Estimates for ideal, clean interfaces

estimated r2SCAN+rVV10 run on tin(101) grown on FeAl6(100) finished: work of separation = 1.39 J/m^2
estimated r2SCAN+rVV10 run on silver(100) grown on indium vanadate (010) (remark: this method failed a lab check: work of separation) finished: work of separation = 0.89 J/m^2
estimated r2SCAN+rVV10 run on Cmcm CaTi2O4(001) on I41/amd YSi2(103) finished: work of separation = 1.73 J/m^2
estimated r2SCAN+rVV10 run on zirconium digermanide (010) grown on manganese titanate (01-12) (remark: this method failed a lab check: work of separation) finished: work of separation = 2.25 J/m^2
estimated r2SCAN+rVV10 run on I-43d Bi4Si3O12(100) on Fm-3m LiCl(100) finished: work of separation = 0.55 J/m^2
estimated r2SCAN+rVV10 run on iron platinum (100) grown on V3S(110) finished: work of separation = 4.03 J/m^2
estimated r2SCAN+rVV10 run on radium(100) grown on titanium(10-10) finished: work of separation = 1.39 J/m^2
estimated r2SCAN+rVV10 run on TbMg(100) grown on lanthanum bismuthide (100) finished: work of separation = 1.44 J/m^2
estimated r2SCAN+rVV10 run on potassium niobate (010) grown on SiGe(110) finished: work of separation = 1.56 J/m^2
estimated r2SCAN+rVV10 run on titanium diboride (10-12) grown on lead selenide (111) (remark: this method failed a lab check: work of separation) finished: work of separation = 2.18 J/m^2
estimated r2SCAN+rVV10 run on Co2FeAl(110) grown on cubic cadmium sulfide (100) (remark: this method failed a lab check: work of separation) finished: work of separation = 2.12 J/m^2
estimated r2SCAN+rVV10 run on palladium monotelluride (0001) grown on V6Si5(011) finished: work of separation = 2.93 J/m^2
estimated r2SCAN+rVV10 run on copper germanium selenide (010) grown on bismuth stannate (110) finished: work of separation = 0.75 J/m^2
estimated r2SCAN+rVV10 run on nickel(001) in contact with Ti-terminated titanium diboride (0001) (aluminium diboride type) (remark: this method has passed no lab check, and failed one on pairs that react) finished: work of separation = 5.93 J/m^2
estimated r2SCAN+rVV10 run on molybdenum(110) in contact with vanadium disilicide (11−21) (C40 type) (remark: this method has passed no lab check, and failed one on pairs that react) finished: work of separation = 4.41 J/m^2
estimated r2SCAN+rVV10 run on TiRe(100) grown on barium calcium tungstate (001) (remark: this method failed a lab check: work of separation) finished: work of separation = 3 J/m^2
estimated r2SCAN+rVV10 run on C2/m Ni3Sn4(100) on P63/mmc Be(10-11) finished: work of separation = 2.72 J/m^2
estimated r2SCAN+rVV10 run on sodium lutetium sulfide (0001) grown on aluminum phosphide (111)A finished: work of separation = 0.52 J/m^2
estimated r2SCAN+rVV10 run on silver(111) in contact with zinc aluminate (001) (spinel type) (remark: this method failed a lab check: a work of adhesion's change between two substrates) finished: work of separation = 0.72 J/m^2
estimated r2SCAN+rVV10 run on Na(110) on TiO2(001) (anatase structure) (remark: this method failed a lab check: a work of adhesion's change between two substrates) finished: work of separation = 1.35 J/m^2
estimated r2SCAN+rVV10 run on LaGa2(10-12) grown on Cu2ZnGeTe4(001) (remark: this method failed a lab check: work of separation) finished: work of separation = 2.23 J/m^2
estimated r2SCAN+rVV10 run on MgCu2(110) grown on Ta5Ge3(110) finished: work of separation = 3.53 J/m^2
estimated r2SCAN+rVV10 run on TiGa3(001) grown on lithium phosphate (101) (remark: this method failed a lab check: work of separation) finished: work of separation = 0.63 J/m^2
estimated r2SCAN+rVV10 run on Fd-3m LaNi2(100) on P-421c Pd4Se(001) finished: work of separation = 4.17 J/m^2
estimated r2SCAN+rVV10 run on Ti3O(0001) grown on tellurium(10-10) (remark: this method failed a lab check: work of separation) finished: work of separation = 3.15 J/m^2
estimated r2SCAN+rVV10 run on P6/mmm SrAg5(0001) on Pm-3m LaPd3(111) finished: work of separation = 2.24 J/m^2
estimated r2SCAN+rVV10 run on magnesium(0001) grown on Cu2CdSnTe4(101) (remark: this method failed a lab check: work of separation) finished: work of separation = 1.07 J/m^2
estimated r2SCAN+rVV10 run on I4/mmm KAgO(101) on P63mc AlN(11-20) finished: work of separation = 1.05 J/m^2
estimated r2SCAN+rVV10 run on cubic tantalum nitride (100) grown on ruthenium diarsenide (101) (remark: this method failed a lab check: work of separation) finished: work of separation = 2.7 J/m^2
estimated r2SCAN+rVV10 run on Sr2Nb5O9(001) grown on zirconium nitride (100) finished: work of separation = 1.34 J/m^2
estimated r2SCAN+rVV10 run on Pnma ThSe2(100) on P4/nmm NaMgAs(001) finished: work of separation = 0.35 J/m^2
estimated r2SCAN+rVV10 run on YIr2(110) grown on fcc cobalt(110) finished: work of separation = 3.65 J/m^2